Surrogate-model predictions

zinc-blende GaAs (F-43m), As on Ga's site next to La on Ga's site by ML-HSE06 hybrid DFT → binding energy (neutral defects, positive if bound) 0.27 eV
monoclinic ZrO2 (P21/c), In on Zr's site next to Li on Zr's site by surrogate HSE06 hybrid DFT (remark: shallow levels aren't counted) → ε(1+/0) − E_v 0.6 eV
monoclinic hafnium(IV) oxide, copper in an interstitial position paired with fluorine substituting for oxygen (Cu_i–F_O) by surrogate HSE06 hybrid DFT (remark: shallow levels aren't counted) → ε(0/2-) − E_v 5.37 eV
4H-SiC (P63mc), B on Si's site next to Mn on C's site by ML-HSE06 hybrid DFT (remark: shallow levels aren't counted) → ε(1-/2-) − E_v 2.92 eV
zinc-blende InP (F-43m), vacancy of P next to interstitial Ni by ML-predicted HSE06 hybrid DFT (remark: shallow levels aren't counted) → E_c − ε(3+/2+) 1.24 eV
cubic diamond (carbon), silicon on a lattice site paired with nitrogen on a lattice site (Si_C–N_C) by ML-HSE06 hybrid DFT → binding energy (N_C[1-] + Si_C[0] -> (N_C-Si_C)[1-], positive if bound) 1.3 eV
zincblende boron nitride, oxygen in an interstitial position paired with manganese in an interstitial position (O_i–Mn_i) by ML-predicted HSE06 hybrid DFT → binding energy (neutral defects, positive if bound) 2.35 eV
anatase TiO2 (I41/amd), F on O's site next to K on Ti's site by ML-estimated HSE06 hybrid DFT → binding energy (F_O[1+] + K_Ti[1-] -> (F_O-K_Ti)[0], positive if bound) 0.65 eV
wurtzite gallium mononitride, magnesium substituting for gallium paired with arsenic substituting for gallium (Mg_Ga–As_Ga) by estimated HSE06 hybrid DFT → binding energy (As_Ga[2+] + Mg_Ga[1-] -> (As_Ga-Mg_Ga)[1+], positive if bound) 1.03 eV
β-gallium sesquioxide (C2/m, no. 12), C_i migration, charge state +2 by ML-predicted r2SCAN meta-GGA → migration barrier 1.27 eV
alpha-germanium, zinc on a lattice site paired with arsenic on a lattice site (Zn_Ge–As_Ge) by surrogate HSE06 hybrid DFT → binding energy (neutral defects, positive if bound) 1.62 eV
ZrSiO4 (I41/amd), Ca on Zr's site next to La on Zr's site by ML-HSE06 hybrid DFT → binding energy (Ca_Zr[1+] + La_Zr[0] -> (Ca_Zr-La_Zr)[1+], positive if bound) 0.36 eV
2H-aluminium nitride, native aluminum interstitial paired with boron substituting for aluminum (Al_i–B_Al) by ML-predicted HSE06 hybrid DFT → binding energy (B_Al[0] + Al_i[1+] -> (B_Al-Al_i)[1+], positive if bound) 2.64 eV
wurtzite ZnO (P63mc), N on O's site next to interstitial Cl by ML-estimated HSE06 hybrid DFT → binding energy (Fermi level at the valence band maximum, positive if bound) -0.86 eV
ordered Hf0.5Zr0.5O2 (Pc, no. 7), yttrium substituting for hafnium paired with rhenium substituting for hafnium (Y_Hf–Re_Hf), an ordered alloy by ML-estimated HSE06 hybrid DFT → binding energy (Re_Hf[2-] + Y_Hf[1-] -> (Re_Hf-Y_Hf)[3-], positive if bound) -0.18 eV